# Predictions of a model fitted to DFT (not calculations)

crystal & symmetry & system & method & remark & result \\
\hline
Mg₄Te₂SeS & #121 & arsenic dopant on a tellurium site & an ML model of the study of a defect (r²SCAN+rVV10, against HSE06's band edges, with one trapped carrier's self-interaction removed) & further charges may be stable & E_form (mid-gap Fermi level, growth conditions favoring the defect) 0.8 eV \\
InSb (indium antimonide) & #216 & copper interstitial & an ML model of the study of a defect (r²SCAN, against HSE06's band edges) & further charges may be stable & E_form (mid-gap Fermi level, growth conditions favoring the defect) 0.8 eV \\
Sr₆SeS₅ & #12 & indium dopant on a strontium site, growth conditions giving the lowest defect formation energy & ML-r²SCAN+rVV10 with HSE06 band edges & further charges may be stable & E_form (EF at midgap) 0.7 eV \\
Na₇TaO₆ & #146 & calcium interstitial & an ML model of the study of a defect (r²SCAN, against HSE06's band edges) & further charges may be stable & E_form (mid-gap Fermi level, growth conditions favoring the defect) 0.2 eV \\
InSiTe & R-3m & interstitial B, in the growth that favours it most & ML-r²SCAN+rVV10 with HSE06 band edges & further charges may be stable & E_form (EF at midgap) 3.6 eV \\
GeSi₄H₂Br & #12 & barium dopant on a germanium site, growth conditions giving the lowest defect formation energy & ML-r²SCAN+rVV10 with HSE06 band edges & further charges may be stable & E_form (EF at midgap) 3.8 eV \\
RuS₂ (ruthenium disulfide) & #205 & fluorine dopant on a sulfur site, growth conditions giving the lowest defect formation energy & ML-r²SCAN with HSE06 band edges & further charges may be stable & E_form (EF at midgap) 1.0 eV \\
ErMoO₄I & #12 & palladium dopant on an erbium site, growth conditions giving the lowest defect formation energy & ML-r²SCAN with HSE06 band edges & further charges may be stable & E_form (EF at midgap) 2.2 eV \\
MgHf₂O₅ & #63 & scandium dopant on a hafnium site, growth conditions giving the lowest defect formation energy & ML-r²SCAN with HSE06 band edges & further charges may be stable & E_form (EF at midgap) 0.0 eV \\
ordered W₀.₅Mo₀.₅Se₂ & #35 & manganese dopant on a molybdenum site, growth conditions giving the lowest defect formation energy & ML-r²SCAN+rVV10 with HSE06 band edges & further charges may be stable & E_form (EF at midgap) 1.2 eV \\
Ag₅Nd₄Ge₄O₁₆F & #82 & oxygen on the fluorine site, growth conditions giving the lowest defect formation energy & ML-r²SCAN with HSE06 band edges & further charges may be stable & E_form (EF at midgap) 0.2 eV \\
Eu2GeS4 & P21 & interstitial H & an ML model of the study of a defect (r²SCAN, against HSE06's band edges) & further charges may be stable & E_form (mid-gap Fermi level, growth conditions favoring the defect) 1.4 eV \\
ZnSiN2 & I-42d & Al on Si's site & an ML model of the study of a defect (r²SCAN, against HSE06's band edges) & further charges may be stable & E_form (mid-gap Fermi level, growth conditions favoring the defect) 0.9 eV \\
kesterite silver zinc tin sulfide & - & antimony dopant on a sulfur site, growth conditions giving the lowest defect formation energy & ML-r²SCAN with HSE06 band edges & further charges may be stable & E_form (EF at midgap) 1.8 eV \\
ordered In₁.₅Ga₀.₅O₃ & #148 & manganese dopant on a gallium site, growth conditions giving the lowest defect formation energy & ML-r²SCAN with HSE06 band edges & further charges may be stable & E_form (EF at midgap) -0.6 eV \\
Y₂Hf₂O₅Se₂ & #139 & fluorine dopant on an oxygen site, growth conditions giving the lowest defect formation energy & ML-r²SCAN with HSE06 band edges & further charges may be stable & E_form (EF at midgap) 0.4 eV \\
ordered GaAs₀.₈₇₅P₀.₁₂₅ & #216 & silicon dopant on a gallium site, growth conditions giving the lowest defect formation energy & ML-r²SCAN with HSE06 band edges & further charges may be stable & E_form (EF at midgap) 0.3 eV \\
Be₃N₂ (beryllium nitride) & #206 & lithium dopant on a beryllium site & an ML model of the study of a defect (r²SCAN, against HSE06's band edges, with one trapped carrier's self-interaction removed) & further charges may be stable & E_form (mid-gap Fermi level, growth conditions favoring the defect) 0.5 eV \\
walstromite (BaCa₂Si₃O₉) & - & chlorine interstitial, growth conditions giving the lowest defect formation energy & ML-r²SCAN with HSE06 band edges & further charges may be stable & E_form (EF at midgap) 2.1 eV \\
Rb2S2 & P-62m & F on S's site, in the growth that favours it most & ML-r²SCAN+rVV10 with HSE06 band edges & further charges may be stable & E_form (EF at midgap) 0.9 eV \\
CaInF₅ & #15 & indium on the calcium site, growth conditions giving the lowest defect formation energy & ML-r²SCAN with HSE06 band edges & further charges may be stable & E_form (EF at midgap) -1.0 eV \\
HfS2 & P-3m1 & interstitial Ho, in the growth that favours it most & ML-r²SCAN+rVV10 with HSE06 band edges & further charges may be stable & E_form (EF at midgap) -1.0 eV \\
Cs₆Ni₉Sn₂B₂Se₁₈ & #2 & cobalt dopant on a nickel site, growth conditions giving the lowest defect formation energy & ML-r²SCAN+rVV10 with HSE06 band edges & further charges may be stable & E_form (EF at midgap) 0.6 eV \\
chalcopyrite magnesium germanium arsenide & - & manganese dopant on a germanium site & an ML model of the study of a defect (r²SCAN, against HSE06's band edges, with one trapped carrier's self-interaction removed) & further charges may be stable & E_form (mid-gap Fermi level, growth conditions favoring the defect) 1.1 eV \\
Ba₃La₄O₉ & #146 & hydrogen interstitial & an ML model of the study of a defect (r²SCAN, against HSE06's band edges) & further charges may be stable & E_form (mid-gap Fermi level, growth conditions favoring the defect) 0.3 eV \\
BaCaSi & #62 & hydrogen interstitial & an ML model of the study of a defect (r²SCAN, against HSE06's band edges) & further charges may be stable & E_form (mid-gap Fermi level, growth conditions favoring the defect) 0.4 eV \\
SiSeS & #65 & aluminum dopant on a silicon site, growth conditions giving the lowest defect formation energy & ML-r²SCAN+rVV10 with HSE06 band edges & further charges may be stable & E_form (EF at midgap) 0.3 eV \\
LiCuGaAlS4 & P2221 & F on S's site & an ML model of the study of a defect (r²SCAN+rVV10, against HSE06's band edges) & further charges may be stable & E_form (mid-gap Fermi level, growth conditions favoring the defect) 2.0 eV \\
MgGaF₅ & #20 & scandium dopant on a magnesium site, growth conditions giving the lowest defect formation energy & ML-r²SCAN with HSE06 band edges & further charges may be stable & E_form (EF at midgap) -1.0 eV \\
La2Si2O7 & P-1 & N on O's site, in the growth that favours it most & ML-r²SCAN with HSE06 band edges & further charges may be stable & E_form (EF at midgap) 0.9 eV \\
Sr₃InP₃ & #146 & phosphorus on the indium site, growth conditions giving the lowest defect formation energy & ML-r²SCAN+rVV10 with HSE06 band edges & further charges may be stable & E_form (EF at midgap) 1.6 eV \\
Ta2RuPtSn2 & I-42d & Sb on Sn's site, in the growth that favours it most & ML-r²SCAN with HSE06 band edges & further charges may be stable & E_form (EF at midgap) 0.1 eV \\